| Formula | Method | Remark | Electron barrier from the first layer into the second [eV] |
|---|---|---|---|
| ZnTe0.3125Se0.6875/In0.25Al0.25Ga0.5As, pseudomorphic on GaAs(110) | ML-HSE06 + spin-orbit coupling | this method failed a lab check | -0.12 |
| GaAs0.4375P0.5625/Ge on GaAs(110) | ML-HSE06 + spin-orbit coupling | this method failed a lab check | -0.20 |
| Ga0.375Al0.625Sb/Hg0.1875Zn0.375Cd0.125Mg0.3125S, pseudomorphic on GaAs(001) | ML-HSE06 + spin-orbit coupling | this method failed a lab check | -0.28 |
| Al0.8125In0.1875Sb/Ga0.125In0.875P, pseudomorphic on InP(001) | ML-HSE06 + spin-orbit coupling | this method failed a lab check | -0.51 |
| InAs/Ga0.8125Al0.1875Sb, pseudomorphic on InP0.5625Sb0.4375(001) | ML-HSE06 + spin-orbit coupling | this method failed a lab check | 0.99 |
| In0.125Ga0.875As0.9375P0.0625/In0.75Al0.25P on GaAs(001) | ML-HSE06 + spin-orbit coupling | this method failed a lab check | 0.32 |
| In0.6875Ga0.3125Sb/In0.1875Al0.8125Sb on InAs(001) | ML-HSE06 + spin-orbit coupling | this method failed a lab check | 0.58 |
| Al0.75Ga0.25As0.25Sb0.75/In0.1875Al0.8125As0.6875Sb0.3125, pseudomorphic on InP(001) | ML-HSE06 + spin-orbit coupling | this method failed a lab check | -0.05 |
| InP/Cd0.5625Hg0.4375S, pseudomorphic on ZnTe(001) | ML-HSE06 + spin-orbit coupling | this method failed a lab check | -0.49 |
| CdTe0.8125Se0.1875/Cd0.875Hg0.125Te, pseudomorphic on MgS0.0625Te0.9375(110) | ML-HSE06 + spin-orbit coupling | this method failed a lab check | 0.09 |
| GaP0.125As0.875/GaP0.875As0.125, pseudomorphic on GaAs(001) | ML-HSE06 + spin-orbit coupling | this method failed a lab check | 0.01 |
| CdTe0.5Se0.5/CdTe, pseudomorphic on CdTe(001) | ML-HSE06 + spin-orbit coupling | this method failed a lab check | 0.37 |
| In0.9375Al0.0625As0.875Sb0.125/GaAs, pseudomorphic on InAs(001) | ML-HSE06 + spin-orbit coupling | this method failed a lab check | 0.12 |
| InP0.5625As0.4375/In0.1875Al0.5Ga0.3125P0.1875Sb0.8125, pseudomorphic on InAs(001) | ML-HSE06 + spin-orbit coupling | this method failed a lab check | 0.98 |
| In0.0625Al0.4375Ga0.5As/In0.9375Ga0.0625P0.3125Sb0.6875, pseudomorphic on InP(001) | ML-HSE06 + spin-orbit coupling | this method failed a lab check | -0.26 |
| Zn0.1875Cd0.5625Mg0.25Te/Cd0.5Hg0.5Te, pseudomorphic on CdTe(001) | ML-HSE06 + spin-orbit coupling | this method failed a lab check | -0.87 |
| AlAs/In0.25Ga0.75As0.1875P0.8125, pseudomorphic on GaAs(001) | ML-HSE06 + spin-orbit coupling | this method failed a lab check | 0.11 |
| Al0.5In0.5As/Cd0.8125Hg0.1875S, pseudomorphic on InP(001) | ML-HSE06 + spin-orbit coupling | this method failed a lab check | -0.69 |
| InP/Ga0.3125In0.6875P, pseudomorphic on Ge(110) | ML-HSE06 + spin-orbit coupling | this method failed a lab check | 0.15 |
| Al0.3125Ga0.6875As0.125Sb0.875/AlAs, pseudomorphic on InAs(001) | ML-HSE06 + spin-orbit coupling | this method failed a lab check | -0.32 |
| In0.0625Ga0.9375Sb/Al0.5Ga0.5As0.625Sb0.375 on AlAs0.375Sb0.625(001) | ML-HSE06 + spin-orbit coupling | this method failed a lab check | 0.00 |
| In0.625Al0.0625Ga0.3125As0.625P0.375/In0.9375Ga0.0625As0.5625P0.4375 on InP(001) | ML-HSE06 + spin-orbit coupling | this method failed a lab check | -0.13 |
| Si0.125Ge0.875/In0.625Ga0.375P on GaAs(110) | ML-HSE06 + spin-orbit coupling | this method failed a lab check | 0.13 |
| In0.1875Al0.8125Sb/In0.5625Al0.4375As0.5625Sb0.4375 on GaSb(110) | ML-HSE06 + spin-orbit coupling | this method failed a lab check | -0.61 |
| CdS/Al0.8125Ga0.1875As0.625Sb0.375, pseudomorphic on InP(001) | ML-HSE06 + spin-orbit coupling | this method failed a lab check | 1.01 |
| GaAs0.1875P0.25Sb0.5625/In0.125Al0.125Ga0.75As0.9375Sb0.0625, pseudomorphic on InP(001) | ML-HSE06 + spin-orbit coupling | this method failed a lab check | -0.37 |
| Ge0.40625Si0.59375/Ge0.53125Si0.46875, pseudomorphic on Si0.21875Ge0.78125(001) | ML-HSE06 + spin-orbit coupling | this method failed a lab check | 0.12 |
| InP0.6875As0.3125/Al0.375In0.625As, pseudomorphic on GaSb(001) | ML-HSE06 + spin-orbit coupling | this method failed a lab check | 0.16 |
| In0.75Al0.0625Ga0.1875As/In0.375Al0.625As0.4375Sb0.5625, pseudomorphic on Cd0.125Mg0.875Se(001) | ML-HSE06 + spin-orbit coupling | this method failed a lab check | 1.03 |
| AlP0.75As0.25/Ge, pseudomorphic on InP(001) | ML-HSE06 + spin-orbit coupling | this method failed a lab check | -0.03 |
| Ge/Cd0.8125Zn0.1875S, pseudomorphic on Ge(001) | ML-HSE06 + spin-orbit coupling | this method failed a lab check | -0.39 |
| GaSb0.5As0.5/In0.125Ga0.875As0.125Sb0.875, pseudomorphic on GaSb(110) | ML-HSE06 + spin-orbit coupling | this method failed a lab check | 0.40 |